At the ML-DFT-PBEsol level, a (111)-oriented HfRu$_3$B surface (space group Pm-3m, No. 221) shows a specific surface energy of 2.98 J m-2.

At the ML model of the study of a defect (r2SCAN, against HSE06's band edges) level, interstitial H in MgGaON (space group Pca21) (remark: further charges may be stable) shows an E$_{form}$ (mid-gap Fermi level, growth conditions favoring the defect) of 1.05 eV.

At the ML-DFT (r2SCAN) level, Cu12ZnSi3 (space group P4/mmm) shows a bulk modulus of 161 GPa.

At the ML-DFT (r2SCAN) level, SrMgRh2Ga2 (space group P-3m1) shows a room-temperature resistivity of 15.7 uOhm cm.

According to ML-r2SCAN on a learned potential's paths, Na migration by the vacancy mechanism in Na3MoN3 (space group Cc) (charge: 2, path: the easiest) has an E$_{mig}$ of 0.47 eV.

According to ML-DFT (r2SCAN), ScTiCN (space group P4/mmm, No. 123) has a modulus of rigidity of 188 GPa.

At the ML-r2SCAN+rVV10 level, Fe(110) on BaO(001) (rock salt structure) (remark: this method failed a lab check) shows a W$_{sep}$ of 1.09 J m-2.

At the ML-DFT (r2SCAN) level, Zr$_6$CrGa$_2$Ni$_{31}$Ru$_8$ (space group P-6m2, No. 187) shows a predicted electronic band gap of 0.00 eV.

At the ML-hybrid DFT (HSE06) level, a Nb dopant on a Ta site in copper tantalum telluride (Cu$_3$TaTe$_4$) (space group P-43m, No. 215) (remark: further charges may be stable) shows a (0/+) donor level above the valence band of 0.01 eV.

According to ML-DFT (r2SCAN), CdGa$_4$P$_4$S (space group I-4, No. 82) has a bulk modulus of 80 GPa.

At the ML-DFT (r2SCAN) level, a RuB$_2$/CdZnTe$_2$(001) Schottky junction shows an interface energy of 1.58 J m-2.

At the ML-DFT (r2SCAN) level, Sc$_6$TeO$_{12}$ (space group R-3, No. 148) shows a direction-averaged coefficient of linear thermal expansion (CLTE) at 300 K of 7.0 ppm/K.

According to ML-r2SCAN+rVV10, a pair of As_Si and Si_As antisite defects in LiSiAsSe (space group Pca2$_1$, No. 29) (charge: 0) has a ΔE for site exchange of a nearby atom pair of 1.91 eV.

At the ML-r2SCAN+U level, a (0001)-oriented SrCoIO$_6$ surface (space group P312, No. 149) (from the bulk band edges) shows an ionisation energy of 3.96 eV.

According to ML-DFT (r2SCAN), Hf$_{10}$ScSb$_5$ (space group I422, No. 97) has a bulk modulus of 122 GPa.

At the ML-DFT (r2SCAN) level, melt-quenched amorphous SnGeTe (atomic ratio Sn:Ge:Te = 26:52:22) (remark: a learned potential made the glass) shows a static relative permittivity of 31.9.